Estimated by a model fitted to DFT

S_Te bound to a nearest-neighbour Te vacancy in charge state +2 in ZnTe [F-43m] (zinc-blende) was studied in surrogate HSE06, where its hopping barrier for long-range diffusion equals 1.44 eV. Within ML-estimated HSE06, N on O's site next to interstitial N in monoclinic HfO2 [P21/c] (remark: shallow levels aren't counted) is found to have a depth of the +1/0 level below the CBM of 3.27 eV. A complex of substitutional Sb on the Ga site and Nb at a site normally held by In at nearest-neighbour separation in In0.5Ga0.5As, with In and Ga in alternate (001) planes (the real alloy is mostly random) was studied in ML-predicted HSE06, where its binding energy with pair and constituents neutral equals 0.14 eV. Within surrogate HSE06, a nearest-neighbor pair of substitutional Sr on the Ga sublattice and Mg replacing a Ga atom in zinc-blende GaSb is found to have a binding energy of the neutral pair of 0.06 eV. Within ML-predicted HSE06, Ba on Si's site next to Ga on Si's site in quartz (SiO2) [P3221] (remark: shallow levels aren't counted) is found to have a E(+1/0) − E_VBM of 1.26 eV. Interstitial Cl next to interstitial Co in bulk 2H-WS2 was studied in ML-predicted HSE06, where its binding energy evaluated at the conduction band's bottom equals 0.57 eV. Vanadium migration by the interstitial mechanism in CdTe [F-43m] (zinc-blende, charge +2) was studied in ML-estimated r2SCAN, where its migration barrier equals 0.81 eV. Within surrogate HSE06, Ta at a site normally held by Al and one Li atom in place of a host Al atom on neighbouring sites in alpha-Al2O3 [R-3c] (remark: shallow levels aren't counted) is found to have a transition level above valence band (0/-1) of 5.66 eV.